Machine-learning estimates, not calculations

According to ML-DFT-r2SCAN, interstitial gold (Au(i)) diffusion in polar orthorhombic HfO2 in Pca2_1, no. 29 (1+ charge state) has a migration barrier of 1.25 eV.

At the ML-DFT-r2SCAN level, interstitial platinum (Pt(i)) diffusion in rock-salt MgO in Fm-3m, no. 225 (neutral charge state) shows a migration barrier of 0.86 eV.

At the ML-predicted DFT-HSE06 level, a complex of a substitutional silver impurity at the yttrium site and a substitutional cadmium impurity at the yttrium site in cubic Y2O3 in Ia-3, no. 206 shows an E_bind for Fermi energy at mid-gap (positive if bound) of -0.31 eV.

According to surrogate DFT-HSE06, Be on Al's site next to F on O's site in alpha-Al2O3 in R-3c (remark: shallow levels aren't counted) has a charge-state transition level (0/2−) referenced to the VBM of 7.96 eV.